# Output of a DFT surrogate for known or invented materials

Q: What does ML-r2SCAN meta-GGA give for Ba2AsAu3 (space group P4/mmm)?
A: The incompressibility is 51.4 GPa.

Q: What does ML-r²SCAN with hybrid band edges give for amorphous Nb₀.₉La₀.₁O₂.₄ on top of 3C-SiC (remark: a learned potential made the glass; this method failed a lab check)?
A: The electron tunneling barrier is 0.87 eV.

Task: estimate the ML-r²SCAN+rVV10 result for the (210) surface of PbSe (space group Fm-3m).
Answer: VBM depth below vacuum 4.69 eV

Q: What does ML-r²SCAN+rVV10 with HSE06 band edges give for the As(011̄2)/SnSe monolayer junction (remark: this method failed a lab check)?
A: The n-type Schottky barrier height is 1.02 eV.

Q: What does ML-r2SCAN meta-GGA give for the (100) surface of Tl3GaSb4 (space group Pm)?
A: The electron work function is 3.96 eV.

Q: What does ML-r2SCAN meta-GGA give for Sr3Zn2Ag7F20 (space group Pbca)?
A: The formation energy is -2.30 eV per atom.

Q: What does ML-r2SCAN meta-GGA give for LaGaAg (space group Pnma)?
A: The incompressibility is 65 GPa.

Task: estimate the ML-r²SCAN+rVV10 result for RbTlThCl₆ (space group P3̄1c, No. 163).
Answer: hole effective mass mp* 6.2 m₀

Q: What does ML-r2SCAN meta-GGA give for the CdS(101̄0)/NiP interface?
A: The energy per unit interface area is 1.23 J m⁻².

Task: estimate the ML model of a dielectric-dependent hybrid + SOC result for the Ba₀.₅Sr₀.₅Hf₀.₅Sn₀.₅O₃/YₓBi₁₋ₓScO₃ (x = 0.5) heterojunction grown on PbZrO₃(001) (remark: this method failed a lab check).
Answer: valence band offset ΔEv (positive if lower in Y₀.₅Bi₀.₅ScO₃) -1.27 eV

Task: estimate the ML-r²SCAN+rVV10 with HSE06 band edges result for W(110) on a SnO₂(110) substrate.
Answer: n-type Schottky barrier height -0.35 eV

Task: estimate the ML-r²SCAN with HSE06's shift result for amorphous Al77Ni13Na10 oxide (remark: a learned potential made the glass; this method failed a lab check).
Answer: estimated optical gap E_opt from Tauc extrapolation 4.74 eV

Q: What does ML-r2SCAN meta-GGA give for amorphous yttrium hafnium titanium oxide (Y₀.₆Hf₀.₂₆Ti₀.₁₄O₁.₇) (remark: a learned potential made the glass)?
A: The total dielectric constant (electronic + ionic) is 20.1.

Q: What does ML-r2SCAN meta-GGA give for SrCuSi (space group P4/nmm, No. 129)?
A: The rigidity modulus is 27.3 GPa.

Q: What does ML-r2SCAN meta-GGA give for Dy₃CuSnSe₇ (space group P6₃, No. 173) (remark: 4f levels left out)?
A: The estimated VBM–CBM gap is 1.37 eV.

Q: What does ML-r²SCAN+rVV10 with HSE06 band edges give for I4/mmm SrGa4(101) on R-3m RbLaO2(10-11) (remark: this method failed a lab check)?
A: The n-type Schottky barrier height is 1.26 eV.

Q: What does ML-r2SCAN meta-GGA give for Ag₁₅AuB₁₆O₃₂ (space group P1, No. 1)?
A: The estimated VBM–CBM gap is 1.50 eV.

Q: What does ML-r2SCAN meta-GGA give for Fe-B-Cu metallic glass (11 at.% B and 7 at.% Cu, balance Fe) (remark: a learned potential made the glass)?
A: The energy of formation from the elements is 0.11 eV per atom.

Task: estimate the ML-HSE06 hybrid DFT result for the (112) surface of YTi2F11 (space group Ibam) (from the bulk band edges).
Answer: VBM depth below vacuum 11.97 eV

Task: estimate the ML-r2SCAN meta-GGA result for the (110) Ti₃SiO surface (space group Cmcm, No. 63).
Answer: r2SCAN-calculated oxygen adsorption energy ΔE_O -3.17 eV

Q: What does ML-r²SCAN+rVV10 give for Ta₃Re₃TcMoSe₈S₈ (space group P1̄, No. 2)?
A: The electron band mass is 2.00 m₀.

Q: What does ML-r2SCAN meta-GGA give for Y₄Mg₃Ir (space group P4/mmm, No. 123)?
A: The formation energy is -0.31 eV per atom.

Q: What does ML-r2SCAN meta-GGA give for a neutral Sr vacancy in Sr₄CuAg₃ (space group Pmm2, No. 25) (Sr-rich)?
A: The defect formation energy is 1.76 eV.

Task: estimate the ML-r²SCAN+rVV10 with HSE06 band edges result for Mn on Nb's site in Au3NbTe4 (space group P-43m) (in the growth that favours it most) (remark: further charges may be stable).
Answer: E_form (EF at midgap) 0.80 eV